Estimated by a model fitted to DFT

surrogate r²SCAN+rVV10 gives rhombohedral Ni3Se2(10-11)/tetragonal ZnIn2Se4(001) (remark: this method failed a lab check: work of separation) a W_sep of 0.9 J/m^2.
surrogate r²SCAN+rVV10 predicts that rhombohedral Bi(0001)/orthorhombic ZrTe5(010) has a W_sep of 0.3 J/m^2.
surrogate r²SCAN+rVV10 predicts that orthorhombic SrSnO3(001)/tetragonal AlInAs2(100) [zincblende (110)] has a W_sep of 2 J/m^2.
surrogate r²SCAN+rVV10 gives Pnma TiSi(001) on Fm-3m CoSi2(110) a W_sep of 2.8 J/m^2.
surrogate r²SCAN+rVV10 gives P63/m Nb3Te4(10-10) on R-3m GaGeTe(0001) (remark: this method failed a lab check: work of separation) a W_sep of 0.5 J/m^2.
surrogate r²SCAN+rVV10 gives I4/mcm Ba3TiS5(001) on I41/a SrMoO4(001) a W_sep of 0.6 J/m^2.
surrogate r²SCAN+rVV10 predicts that cubic GaAs(110)/orthorhombic Sr2In2O5(100) has a W_sep of 1.7 J/m^2.
surrogate r²SCAN+rVV10 predicts that rhombohedral NaInSe2(10-14)/cubic Ge(110) has a W_sep of 0.7 J/m^2.
surrogate r²SCAN+rVV10 predicts that tetragonal Pa(101)/trigonal SrMg2As2(0001) (remark: this method failed a lab check: work of separation) has a W_sep of 1.7 J/m^2.
surrogate r²SCAN+rVV10 predicts that hexagonal Nb3Se4(10-10)/tetragonal TiAl(101) has a W_sep of 1.9 J/m^2.
surrogate r²SCAN+rVV10 predicts that Fm-3m Co2FeAl(100) on Aem2 Bi2TeO5(100) (remark: this method failed a lab check: work of separation) has a W_sep of 1.5 J/m^2.
surrogate r²SCAN+rVV10 gives orthorhombic ZrSi(001)/orthorhombic V2MoO8(010) (remark: this method failed a lab check: work of separation) a W_sep of 2.8 J/m^2.
surrogate r²SCAN+rVV10 gives a Tl(0001) coating on IrO2(100) (remark: this method has passed no lab check, and failed one on pairs that react) a W_sep of 1.6 J/m^2.
surrogate r²SCAN+rVV10 gives P63/mmc Ru(10-11) on F-43m BeS(110) (remark: this method failed a lab check: work of separation) a W_sep of 2 J/m^2.
surrogate r²SCAN+rVV10 predicts that a Pd(001) coating on HfN(001) (remark: this method has passed no lab check, and failed one on pairs that react) has a W_sep of 4 J/m^2.
surrogate r²SCAN+rVV10 predicts that hexagonal LaCu2(0001)/rhombohedral BiI3(0001) (remark: this method failed a lab check: work of separation) has a W_sep of 1.6 J/m^2.